Properties predicted by machine learning for real and hypothetical materials (not calculations).

1. cubic NaCl(100) grown on tetragonal Ba4Sb2O(001): ML-r²SCAN+rVV10 (remark: this method failed a lab check) ideal work of separation 0.37 J/m2
2. Fddd TiSi2(001) on R-3m NaRhO2(10-14): ML-r²SCAN+rVV10 (remark: this method failed a lab check) ideal work of separation 2.66 J/m2
3. C2/c LaNbO4(010) on P63/mmc LaSeF(10-12): ML-r²SCAN+rVV10 (remark: this method failed a lab check) ideal work of separation 1.04 J/m2
4. R-3m PdCoO2(0001) on R-3c Cr2O3(0001): ML-r²SCAN+rVV10 (remark: this method failed a lab check) ideal work of separation 3.02 J/m2
5. tetragonal NbP(001) grown on body-centered cubic Nb(110): ML-r²SCAN+rVV10 (remark: this method failed a lab check) ideal work of separation 4.73 J/m2
6. rhombohedral MoB2(10-11) grown on D03 LaMg3(111): ML-r²SCAN+rVV10 (remark: this method failed a lab check) ideal work of separation 3.29 J/m2
7. monoclinic Ba2TiO4(10-1) grown on cubic Rb3AuO(110): ML-r²SCAN+rVV10 (remark: this method failed a lab check) ideal work of separation 0.79 J/m2
8. trigonal GeO2(10-11) grown on NiAs-type RhTe(10-10): ML-r²SCAN+rVV10 (remark: this method failed a lab check) ideal work of separation 0.83 J/m2
9. pyrite-type PdSb2(111) grown on tetragonal TaMoN(001): ML-r²SCAN+rVV10 (remark: this method failed a lab check) ideal work of separation 1.60 J/m2
10. cubic Li2S(111) grown on cubic GaAs(111)B: ML-r²SCAN+rVV10 (remark: this method failed a lab check) ideal work of separation 0.75 J/m2
11. Imma Ca3GeO(121) on Cmc21 Ag2GeS3(100): ML-r²SCAN+rVV10 (remark: this method failed a lab check) ideal work of separation 1.61 J/m2
12. P63/mmc Re(0001) on I-42d CuInS2(101): ML-r²SCAN+rVV10 (remark: this method failed a lab check) ideal work of separation 2.20 J/m2
13. Fm-3m NaBr(110) on P4/mmm TaRu(101), fit 2: ML-r²SCAN+rVV10 (remark: this method failed a lab check) ideal work of separation 0.94 J/m2
14. orthorhombic Cs2P3(001) grown on cubic GaN(111)A: ML-r²SCAN+rVV10 (remark: this method failed a lab check) ideal work of separation 0.45 J/m2
15. Cmce Ga(111) on P21/m Zn3Mo2O9(001): ML-r²SCAN+rVV10 (remark: this method failed a lab check) ideal work of separation 0.82 J/m2
16. hexagonal NbAu2(10-10) grown on rhombohedral LaAlO3(0001): ML-r²SCAN+rVV10 (remark: this method failed a lab check) ideal work of separation 2.07 J/m2